- Ca$_2$AgNi$_2$V$_2$O$_8$(AsO$_4$) [I4$_1$/acd, #142]: ML-r²SCAN+U shear modulus 52 GPa
- Na2BaGeSb2(PO4)6 [C2/m]: ML-r2SCAN meta-GGA (remark: without LO-TO splitting) highest zone-center phonon 1278 cm⁻¹
- Ir$_2$Zr$_2$Pt intermetallic [I4/mmm, #139], (001)-oriented surface: ML-RPBE adsorption energy of H by RPBE -0.34 eV
- ZnScGaO$_4$ (zinc scandium gallium oxide) [Imma, #74]: ML-r2SCAN meta-GGA electronic permittivity 4.04
- ZnInSiN$_3$ [Cc, #9]: ML-r2SCAN meta-GGA formation energy -0.63 eV per atom
- BaRaPd$_2$Cl$_{12}$ (barium radium palladium chloride) [Pnna, #52]: ML-HSE06 hybrid DFT estimated band gap 2.20 eV
- AlP (aluminium phosphide) [P6$_3$mc, #186], Cr substitutional on Al: ML-r²SCAN+rVV10 with HSE06 band edges (remark: further charges may be stable) transition level above valence band (+1/0) 0.69 eV
- Sc2NiZn [P4/mmm]: ML-r2SCAN meta-GGA shear modulus 47.3 GPa
- CrFeAlB$_2$ (chromium iron aluminum boride) [Amm2, #38], (133)-oriented surface: ML-r2SCAN meta-GGA adsorption energy of H by r2SCAN -0.63 eV
- crystalline HfMoN$_2$ on a-Al$_2$O$_3$, with 4.5 interfacial O atoms per nm²: ML-r2SCAN meta-GGA (remark: a learned potential made the glass; this method failed a lab check) effective work function 4.99 eV
- Sc$_2$TaS$_5$ (scandium tantalum sulfide) [P2$_1$/c, #14], (10$\bar{1}$)-oriented surface: ML-r²SCAN+rVV10 work function 4.80 eV
- amorphous Bi64Si36 oxide: ML-r²SCAN+rVV10 (remark: a learned potential made the glass) formation energy -1.99 eV/atom